| Crystal | Symmetry | System | Functional | Remark | Result |
|---|---|---|---|---|---|
| TiFePtNi | Pmmm | - | ML-r2SCAN | - | plasma frequency 3.9 eV |
| La3SeGe3 | Imm2 | - | ML-r2SCAN | - | bulk modulus 68 GPa |
| In0.1875Al0.1875Ga0.625As/Ge on Si0.75Ge0.25(110) | - | - | ML-HSE06 + spin-orbit coupling | this method failed a lab check | hole barrier from the first layer into the second -0.6 eV |
| TiIr/gallium nitride (000-1) | - | - | ML-r2SCAN with HSE06 band edges | this method failed a lab check | electron barrier 0.7 eV |
| LaYGa2O6 | I-4 | - | ML-r2SCAN | - | mean lattice thermal conductivity with one isotope of each element at 300 K by the Boltzmann equation in r2SCAN 4 W/(m K) |
| orthorhombic Th3OsTe2 | Pnma | (013) face | ML-r2SCAN | - | surface energy 0.8 J/m2 |
| Nb3Mo3InAl | R3 | (10-11) surface | ML-r2SCAN | - | adsorption energy of Cl by r2SCAN -2.4 eV |
| tetragonal Sc2CaSiC | P4/mmm | - | ML-r2SCAN | - | estimated band gap 0.0 eV |
| junction between SiGe (Ge fraction 0.46875) and SiGe (Ge fraction 0.53125) on a (001) Si0.25Ge0.75 substrate | - | - | ML-HSE06 + spin-orbit coupling | this method failed a lab check | electron barrier from the first layer into the second 0.1 eV |
| amorphous Sn63Zn15Ga15Al7 oxide | - | - | ML-r2SCAN+rVV10 | a learned potential made the glass | formation energy -1.9 eV/atom |
| tetragonal LaPd2Sc2 | P4/nmm | (101) face | ML-r2SCAN | - | work function 2.9 eV |
| In2AsP channel with an a-Zr0.8Y0.2O1.9 dielectric | - | - | ML-r2SCAN with hybrid band edges | a learned potential made the glass; this method failed a lab check | electron barrier 2.6 eV |
| Ba2Nb2O7 | Cmc21 | interstitial H | ML-DD-RSH-CAM | further charges may be stable | transition level above valence band (+1/0) 4.5 eV |
| tetragonal ScIn | P4/mmm | neutral Sc vacancy, Sc-rich | ML-r2SCAN | - | formation energy 1.6 eV |
| molybdenum disilicide (110)/ML hafnium diselenide contact | - | - | ML-r2SCAN+rVV10 with HSE06 band edges | this method failed a lab check | electron barrier 0.2 eV |
| orthorhombic TiAu2Cu | Pmmn | (001) face | ML-r2SCAN | - | work function 4.6 eV |
| trigonal WZrSeS3 | P3m1 | - | ML-r2SCAN+rVV10 | - | hole mass 0.9 m_e |
| tetragonal Y6SnS9 | P4/mmm | - | ML-r2SCAN, quasi-harmonic to first order | - | mean linear thermal expansion at 300 K by r2SCAN 13 10⁻⁶/K |
| HfO3 | Cmcm | (130) surface, from the bulk band edges | ML-HSE06 | - | ionization energy 7.3 eV |
| CaAg2Ta2O7 | C2 | - | ML-r2SCAN | - | hole mass 2.8 m_e |
| hexagonal Ca3MnN3 | P63/m | (12-30) face, from the bulk band edges | ML-HSE06 | - | ionization energy 3.3 eV |
| Cr in Cu at 850 K | - | - | ML-r2SCAN | - | free energy of segregation to grain boundaries -0.3 eV |
| Rh2GaSi | P4/mmm | - | ML-r2SCAN | - | estimated band gap 0.0 eV |
| triclinic C13H16Cl2N4O4S | P-1 | - | ML-r2SCAN+rVV10 | - | formation energy -0.3 eV/atom |